In place of calculations or measurements, all entries below give a machine-learned model's estimate of what the named method would yield. Some random noise has been added.

Applied to an added vanadium atom on top of the layer directly beside a single W vacancy in monolayer WSe2 (remark: all defects neutral), ML-predicted HSE06 gives the pair binding energy as about 6.2 eV.
ML-predicted HSE06 puts the neutral-pair binding energy (positive when the pair is more stable than its separate neutral parts) for Si on the N sublattice next to P on the N sublattice in wurtzite GaN at about 0.89 eV.
Note on the Pt(111)/B-ended TiB2(0001) (aluminium diboride structure) interface after the addition of 5.4e14 atoms/cm² of B (remark: not checked against measurements): relaxed film-substrate work of separation with ML-predicted r2SCAN is 2.71 J/m².
System: Sn(100) in contact with TaN(110) (rock salt structure) across an interface containing 9.8e14 N atoms per square centimetre (remark: not checked against measurements); functional: ML-predicted r2SCAN; work of adhesion (energy per area to part the interface into relaxed surfaces, leaving the impurity where the energy is lower): 0.10 J/m².
The trapping energy (energy released when the neutral cluster binds one more neutral interstitial) obtained with ML-predicted HSE06 for an extra Pt atom between lattice sites attached to a complex of one vacancy and three P on adjoining lattice sites in Ge is about 4.6 eV.
Here the relaxed separation work for a film of Tl(0001) on PtCoO2(11-20) (delafossite structure) with Mn impurities at 6.9e14 cm⁻² at the interface (remark: this method has passed no lab check, and failed one on pairs that react) is given by ML-predicted r2SCAN+rVV10 as about 2.1 J/m2.
Q: What is the ML-predicted r2SCAN+rVV10 relaxed work of separation for a film of La(111) on Ti2N(101) (anti-rutile structure) with a sheet density of 7.0e14 Zr atoms per cm² at the interface (remark: this method has passed no lab check, and failed one on pairs that react)? A: 2.38 J/m².
System: a single Ga atom replacing Si where Ca meets Si(110) (remark: an idealized interface); functional: ML-predicted r2SCAN; interfacial segregation energy (energy at the preferred interface site, taking the semiconductor interior as zero): -0.96 eV.
Note on a pair of adjacent defects in Ge comprising the As_Ge substitutional defect and the Cu_i defect: defect-pair binding energy (all species neutral, positive for attraction) with ML-predicted HSE06 is 0.2 eV.
